Learned estimates of DFT results for known or invented materials (not first-principles results).

Formula & Space group & Theory & Plasma frequency [eV] \\
\hline
intermetallic Nb$_{36}$Al$_{9}$Ga$_{2}$Au & I4mm, no. 107 & ML-r2SCAN & 3.0 \\
Nb4Mo3Cr & P4/mmm & ML-r2SCAN & 6.5 \\
Y8CsSe4 & I4/m & ML-r²SCAN+rVV10 & 1.7 \\
zirconium yttrium boride (ZrYB) & P4/nmm, no. 129 & ML-r2SCAN & 3.3 \\
Hf4Si3Pd15 & Imm2 & ML-r2SCAN & 2.6 \\
ScMg3Pt4 & P4/mmm & ML-r2SCAN & 6.0 \\
BaAg$_{24}$Te$_{2}$Pt$_{6}$ & C2/m, no. 12 & ML-r2SCAN & 3.9 \\
intermetallic Ni$_{4}$Cu & I4/m, no. 87 & ML-r2SCAN & 5.9 \\
intermetallic LaMg$_{4}$Pd$_{2}$ & Cmmm, no. 65 & ML-r2SCAN & 5.3 \\
In6Ge2SbTe8 & P1 & ML-r²SCAN+rVV10 & 1.9 \\
Ti32Co7NiIr8 & P4/mmm & ML-r2SCAN & 2.4 \\
intermetallic MgTi$_{5}$Al$_{5}$Cd & P-62m, no. 189 & ML-r2SCAN & 2.1 \\
CaW2Al4 & I4/mmm & ML-r2SCAN & 3.8 \\
ordered Mg$_{0.25}$Zn$_{0.75}$Ni & P4/mmm, no. 123 & ML-r2SCAN & 5.4 \\
intermetallic CaSc$_{3}$Zn$_{4}$ & P4/mmm, no. 123 & ML-r2SCAN & 4.1 \\
intermetallic InGa$_{2}$Ru$_{6}$Au$_{11}$ & P6$_{3}$/mcm, no. 193 & ML-r2SCAN & 3.3 \\
Nb16FePd7Ru7Pt & Imm2 & ML-r2SCAN & 2.9 \\
intermetallic Sc$_{6}$Ti$_{9}$Al$_{3}$Cu & P4/mmm, no. 123 & ML-r2SCAN & 1.8 \\
intermetallic Mg$_{4}$Rh$_{3}$Pt & Pmmn, no. 59 & ML-r2SCAN & 5.4 \\
strontium palladium gallium germanide (SrPdGaGe$_{2}$) & I-4m2, no. 119 & ML-r2SCAN & 4.3 \\
intermetallic Sr$_{2}$Ir$_{3}$LaGa$_{4}$ & P-4m2, no. 115 & ML-r2SCAN & 3.4 \\
zirconium iridium phosphide (Zr$_{3}$Ir$_{4}$P$_{4}$) & Immm, no. 71 & ML-r2SCAN & 2.9 \\
intermetallic La$_{2}$Ag$_{2}$Sn$_{3}$ & Cmcm, no. 63 & ML-r2SCAN & 2.2 \\
intermetallic Sr$_{2}$PtZn$_{2}$ & R-3m, no. 166 & ML-r2SCAN & 4.1 \\
ordered BaI$_{2}$Ga$_{0.5}$Al$_{1.5}$ & P-4m2, no. 115 & ML-r2SCAN & 2.8 \\
Nb2CrHg5W2 & C2/m & ML-r2SCAN & 3.5 \\
Ca3NbO6 & R-3 & ML-r2SCAN & 0.8 \\
Ba2Sr3Mg19Si12 & P63/mmc & ML-r2SCAN & 0.8 \\
V2Pd4Au3 & Immm & ML-r2SCAN & 2.9 \\
titanium vanadium lead carbide (TiVPbC) & P-3m1, no. 164 & ML-r2SCAN & 3.9 \\
intermetallic ThIrAl & P-62m, no. 189 & ML-r2SCAN & 3.2 \\
rubidium titanium fluoride (RbTi$_{3}$F$_{9}$) & C2/m, no. 12 & ML-r²SCAN+U & 1.1 \\